compound  symmetry  case  functional  E_vac − E_VBM [eV]
yttrium orthotantalate (YTaO₄)  #15  (010)-oriented surface  ML-r2SCAN  7.88
K₂Ta₃NbMoO₁₄(011) surface  #20  -  ML-r2SCAN  6.50
Mg₂HgTe₃(010) surface  #43  -  ML-LDA  5.81
Be₃WN₄(101̄0) surface  #164  -  ML-r²SCAN+rVV10  5.87
BaSiBO4F  P21/c  (10-2) surface  ML-r²SCAN+D4  6.10
Ba₃Pt₂ZrO₉(101̄0) surface  #194  -  ML-r2SCAN  3.67
Si3N4  Imma  (121) surface  ML-r2SCAN  5.95
K₄MgP₂(101̄1) surface  #166  -  ML-r2SCAN  2.28
NaAgIn₂S₄(110) surface  #74  -  ML-r2SCAN  5.28
Cu8Si3SnS12  Cc  (20-1) surface  ML-r2SCAN  5.13
AgP₃O₈(001) surface  #14  -  ML-r2SCAN  7.21
ScSnF₇(102̄) surface  #4  -  ML-r2SCAN  10.19
YTeI  Pmmn  (100) surface  ML-r²SCAN+rVV10  5.87
BaRaCa₂Te₄(101̄4) surface  #166  -  ML-r2SCAN  4.59
Ca₁₇Bi₄PbS₂₄(021̄) surface  #2  -  ML-r2SCAN  4.82
Ag₃Mg₂P₅O₁₆(111̄) surface  #13  -  ML-r2SCAN  6.38